Predictions of a model fitted to DFT for materials that may not exist (not calculations)

We ran ML-r2SCAN + spin-orbit coupling on ordered BaTe₀.₂₅S₀.₇₅ [R3̄m, rhombohedral] and found that its SOC-induced valence-band spin splitting is 0.00 meV.

When Sr₂OBr₂ [Ibam, orthorhombic] is calculated with ML-r2SCAN + spin-orbit coupling, the SOC-induced valence-band spin splitting is 0.00 meV.

When TeTa₂Rh₃Sb₃ [Cc, monoclinic] is calculated with ML-r2SCAN + spin-orbit coupling, the SOC-induced valence-band spin splitting is 22.72 meV.

When BiIrSe₃ [R3̄, rhombohedral] is calculated with ML-r2SCAN + spin-orbit coupling, the SOC-induced valence-band spin splitting is 0.00 meV.

When C₇H₉BrN₄O₂ [P1̄, triclinic] is calculated with ML-r2SCAN + spin-orbit coupling, the SOC-induced valence-band spin splitting is 0.00 meV.

When RbLi₆N₁₄Cl [P6₃cm, hexagonal] is calculated with ML-r2SCAN + spin-orbit coupling, the SOC-induced valence-band spin splitting is 0.01 meV.

We ran ML-r2SCAN + spin-orbit coupling on Be₄CdFeTe₆ [Cc, monoclinic] and found that its SOC-induced valence-band spin splitting is 1.45 meV.

We ran ML-r2SCAN + spin-orbit coupling on SnH₁₄Br₁₀O₄ [P1̄, triclinic] and found that its SOC-induced valence-band spin splitting is 0.00 meV.